Cl solute in W at 800 K was studied in ML-r2SCAN, where its grain-boundary segregation free energy ΔG_seg equals -2.78 eV.

Within ML-r2SCAN, Fe2 Li1 Rh4 Sn3 Ti2 (space group I4/mmm, #139) is found to have a bulk resistivity at room temperature of 46 μΩ·cm.

Fe3 Mo4 Ta1 Ti4 (space group C2/m, #12) was studied in ML-r2SCAN, where its unscreened plasma frequency equals 3.14 eV.

The (11-20) surface of Te2Se (space group P63mc) (from the bulk band edges) was studied in ML-r2SCAN+rVV10, where its ionization potential (IP) equals 5.25 eV.